At the ML-r²SCAN+rVV10 level, the MgMoSeO6 bilayer (remark: this method failed a lab check) shows a work of separation of 0.460 J/m². At the ML-r²SCAN+rVV10 with HSE06 band edges level, K(110) on HfSiO4(100) shows an electron barrier of 1.52 eV. According to ML-r2SCAN, Ta8AlC4 (space group C2/m) has a resistivity at 300 K of 64 μΩ cm. According to ML-r2SCAN, ZnO(10-10) covered by ZrZn has an interface energy of -1.62 J/m². At the ML-r²SCAN with HSE06 band edges level, Cu vacancy in KCuAl2S4 (space group I-42m) (remark: further charges may be stable) shows a transition level above valence band (0/-1) of 0.46 eV. At the ML-r²SCAN+rVV10 level, Ca(111) on Mg2SiO4(100) (remark: this method failed a lab check) shows a work of separation of 1.07 J/m². At the ML-r2SCAN level, the Ir2O6Sn(011) surface (space group Pmma, no. 51) shows a surface energy of 1.57 J/m². At the ML-r²SCAN+U level, Mo2Na3O6Tb (space group C2/m, no. 12) (at T = 300 K) shows an isotopically pure lattice thermal conductivity of 7.7 W/(m K). According to ML-r2SCAN, neutral Vac(Po) in As4Po12S13 (space group I-43m, no. 217) (μ_Po at the Po-rich limit) has a defect formation energy of 0.06 eV. According to ML-r2SCAN, the LaNi(10-10) surface (space group P63/mmc, no. 194) has a work function of 2.29 eV. At the ML-r²SCAN+rVV10 level, the FeS bilayer (remark: this method failed a lab check) shows a work of separation of 0.329 J/m². According to ML-r²SCAN+rVV10, IrSn2Sr3 (space group Fddd, no. 70) has an energy of formation of -0.55 eV per atom. At the ML-r2SCAN level, IrMg2Al3 (space group P4/mmm) shows a predicted band gap of 0.00 eV. At the ML-r²SCAN+rVV10 level, C13H14FNO6 (space group P-1) shows an energy of formation of -0.44 eV per atom. According to ML-r²SCAN+rVV10 with HSE06 band edges, ML MoSi2N4 supported on TiC(100) (remark: this method failed a lab check) has an electron barrier of 0.77 eV. According to ML-HSE06, F vacancy in CsNbWO5F2 (space group P1) (remark: further charges may be stable) has a transition level above valence band (+1/0) of 3.67 eV. According to ML-r2SCAN, AtBrNa4O (space group I4mm, no. 107) has a mean electron mass of 0.30 electron masses. According to ML-r2SCAN, BaNbO6Ta (space group R3, no. 146) has a static permittivity of 19.8. At the ML-r2SCAN level, CdIn2O4 (space group Pnma, no. 62) shows a static permittivity of 22.1. At the ML-r²SCAN+rVV10 with HSE06 band edges level, Pd(i) in Se2Te (space group R-3m, no. 166) (at the chemical potential limit most favorable to the defect) (remark: further charges may be stable) shows a formation energy with Fermi level in mid gap of 0.51 eV. According to ML-r²SCAN with hybrid band edges, amorphous Hf0.6Mg0.4O1.6 on a Si substrate (remark: a learned potential made the glass; this method failed a lab check) has an electron barrier of 1.67 eV. At the ML-r²SCAN+rVV10 with HSE06 band edges level, orthorhombic TlI(010)/tetragonal BaCu2O2(112) shows a valence offset (film less substrate) of -0.32 eV. According to ML-r2SCAN, Ni9SnAl2 (space group P4/mmm) has a predicted band gap of 0.00 eV. At the ML-r2SCAN level, BaFO (space group Cmce, no. 64) shows an electronic permittivity of 2.74. According to ML-r²SCAN+rVV10, cubic BP(100) grown on orthorhombic K2PtS2(011) (remark: this method failed a lab check) has a work of separation of 0.68 J/m². At the ML-r2SCAN level, neutral Vac(Ga) in Ga3S6Sc (space group P-31c, no. 163) (μ_Ga at the Ga-rich limit) shows a defect formation energy of 3.95 eV. At the ML-r²SCAN on a learned potential's paths level, interstitial Si (Si(i)) diffusion in CoMg2Si2 (space group C2/m, no. 12) (path: the easiest) shows a migration barrier of 0.71 eV. At the ML model of the study of adsorption in HSE06 (starting from r²SCAN's structures) level, the LaO4V(107) surface (space group I41/amd, no. 141) shows an adsorption energy of F by HSE06 of 1.73 eV. According to ML-r²SCAN+rVV10, (Nb2O5)0.342(MgO)0.456(SrO)0.201 glass (remark: a learned potential made the glass) has a formation energy of -2.98 eV/atom. At the ML-r²SCAN+rVV10 with HSE06 band edges level, I4/mcm W5Si3(110) on P42/mnm GeO2(100) (remark: this method failed a lab check) shows an electron barrier of 0.10 eV. According to ML-r²SCANh, Cs6Cd6Hg3Te8O4 (space group Ibam) has an electronic permittivity of 5.26. At the ML-HSE06 level, Na4BPdF10 (space group P63/mmc) shows a predicted band gap of 2.76 eV.